Machine-learning estimates, not calculations

1. cubic YZn(110) on cubic LaPb₃(110): estimated r2SCAN+rVV10 ideal work of separation 2.2 J m-2
2. tetragonal MoSi₂(101) on tetragonal CuAu(101): estimated r2SCAN+rVV10 ideal work of separation 2.9 J m-2
3. tetragonal CuAl₂(110) on trigonal IrGe₄(0001): estimated r2SCAN+rVV10 ideal work of separation 2.3 J m-2
4. P-6m2 TaN(10-10) on Fd-3m ZrW2(100): estimated r2SCAN+rVV10 ideal work of separation 3.4 J m-2
5. orthorhombic Ag₃Sn(001) on rhombohedral RbDyS₂(101̄1): estimated r2SCAN+rVV10 (remark: this method failed a lab check: work of separation) ideal work of separation 0.6 J m-2
6. tetragonal Pa(110) on hexagonal La(0001): estimated r2SCAN+rVV10 ideal work of separation 2.4 J m-2
7. trigonal Se(101̄0) on trigonal AgScSe₂(101̄0): estimated r2SCAN+rVV10 ideal work of separation 0.3 J m-2
8. SiC(100) [F4̄3m] on tetragonal NaMgAs(101): estimated r2SCAN+rVV10 ideal work of separation 2.1 J m-2
9. hexagonal Ru(0001) on trigonal SrSb₂O₆(101̄1): estimated r2SCAN+rVV10 (remark: this method failed a lab check: work of separation) ideal work of separation 1.8 J m-2
10. orthorhombic VB(001) on tetragonal BaNb₄O₆(100): estimated r2SCAN+rVV10 ideal work of separation 3.7 J m-2
11. hexagonal Ta₂AlC(0001) on tetragonal ZrAl₃(101): estimated r2SCAN+rVV10 ideal work of separation 4.1 J m-2
12. Cmcm ZrSi2(010) on Pm-3m LuPd(110): estimated r2SCAN+rVV10 ideal work of separation 3.2 J m-2
13. Pnma Nb2C(011) on P63/mmc Tl(0001): estimated r2SCAN+rVV10 ideal work of separation 1.7 J m-2
14. cubic Ca(110) on tetragonal Co₂B(101): estimated r2SCAN+rVV10 ideal work of separation 2.7 J m-2
15. Pm-3m ScAl3(100) on P4/mmm TiAl(001): estimated r2SCAN+rVV10 ideal work of separation 5 J m-2
16. Pm-3m AuZn(100) on P-4m2 InGaP2(100) [zincblende (110)]: estimated r2SCAN+rVV10 (remark: this method failed a lab check: work of separation) ideal work of separation 1.5 J m-2